At the ML-r²SCAN level, AlGaSb2(001) contacted by TaNi2 shows an interface energy of 0.78 J m-2. At the ML-r²SCAN level, LaPd5Sb (lanthanum palladium antimonide) in #148 shows an E_f of -0.66 eV per atom. According to ML-r2SCAN+rVV10, Fm-3m Al(100) on P63/mmc RhTe(10-10) (remark: this method failed a lab check) has an interface separation energy of 1.75 J m-2. At the ML-r²SCAN level, the Mg1 Mo2 O9 Si2(11-20) surface in #160 shows an ionization energy of 5.76 eV. At the ML-r2SCAN+rVV10 level, Cs2CuMnS4 (cesium copper manganese sulfide) in #70 shows an E_f of -0.95 eV per atom. At the ML model of a dielectric-dependent hybrid + spin-orbit coupling level, a Sr0.5Pb0.5Sn0.5Ti0.5O3/CaSnO3 heterostructure on SrZrO3(001) (remark: this method failed a lab check) shows a conduction-band offset (CaSnO3 minus Sr0.5Pb0.5Sn0.5Ti0.5O3) of -0.61 eV. According to ML-HSE06 + spin-orbit coupling, Hg0.1875Cd0.8125S0.875Te0.125/In0.75Al0.25As0.5Sb0.5 on InAs(110) (remark: this method failed a lab check) has a valence-band offset (Hg0.1875Cd0.8125S0.875Te0.125 minus In0.75Al0.25As0.5Sb0.5) of -1.14 eV. According to ML-RPBE, the intermetallic Pd3NiGa2(0001) surface in #191 has a RPBE-calculated hydrogen adsorption energy ΔE_H* of -0.30 eV.